Surrogate-model predictions for possibly hypothetical materials

[ML-r2SCAN] SnTl7 (space group Fm-3m): optical reflectivity R at 633 nm = 78.1 %
[ML-r2SCAN] Sn6Ir4Y (space group I-42m): optical reflectivity R at 633 nm = 41.2 %
[ML-r2SCAN] MoMn8Ti2Hf (space group C2): optical reflectivity R at 633 nm = 58.0 %
[ML-r2SCAN] NbFeRu6 (space group Cmmm): optical reflectivity R at 633 nm = 69.8 %